Approximate values: calculated results with some random noise added.

The predicted association energy (positive if bound) for neutral defects for the In_Cd–In_Cd complex in CdTe (cadmium telluride), using approximate DFT-HSE06, is about 0.1 eV.
Evaluating the association energy (positive if bound) for neutral defects for the Ga_Si–Cuᵢ complex in α-quartz silica with approximate DFT-HSE06 gives about 6.02 eV.
Estimated association energy (positive if bound) for neutral defects for the C_Si–Cuᵢ complex in Si (silicon) (remark: C_Si–Cu_i(0) is lower with its parts further apart) (approximate DFT-HSE06): about -0.24 eV.
The approximate DFT-HSE06 value of the association energy (positive if bound) for neutral defects for the Al_Si–F_O complex in Si₂N₂O (disilicon dinitride oxide) (Cmc2₁) (remark: the host may rearrange around F_O(0)) is 4.94 eV.
Question: For Al on Ga's site next to interstitial Be in wurtzite GaN (P63mc), what is the association energy (positive if bound) for neutral defects in approximate DFT-HSE06? Answer: about -0.30 eV.
In approximate DFT-HSE06, the association energy (positive if bound) for neutral defects associated with the C_O–In_Ga complex in monoclinic gallium(III) oxide is about -0.20 eV.
The approximate DFT-HSE06 number for the association energy (positive if bound) for neutral defects of F on O's site next to interstitial H in rutile GeO2 (P42/mnm) is about -0.14 eV.
The approximate DFT-HSE06 result for the association energy (positive if bound) for neutral defects of the N_Se–O_Se complex in 2H-tungsten diselenide is about -0.01 eV.
Our approximate DFT-HSE06 estimate of the association energy (positive if bound) for neutral defects for the Ge_C–Cᵢ complex in diamond (carbon) is about 0.88 eV.
For the association energy (positive if bound) for neutral defects for the Sb_Sn–Ta_Sn complex in rutile tin dioxide (P4₂/mnm), the approximate DFT-HSE06 value is about -0.60 eV.
In the case of F on O's site next to Sr on Hf's site in monoclinic HfO2 (P21/c) (remark: the host may rearrange around Sr_Hf(0)), the association energy (positive if bound) for neutral defects from approximate DFT-HSE06 is about 5.06 eV.
The approximate DFT-HSE06 prediction for the association energy (positive if bound) for neutral defects of the S_C–Oᵢ complex in 4H-silicon carbide is about 2.57 eV.
Note on the Oᵢ–Oᵢ complex in bixbyite indium(III) oxide (Ia-3): association energy (positive if bound) for neutral defects with approximate DFT-HSE06 is 0.07 eV.
In this work, the association energy (positive if bound) for neutral defects for the Al_Ga–F_N complex in GaN (gallium nitride) at the approximate DFT-HSE06 level is about 0.61 eV.
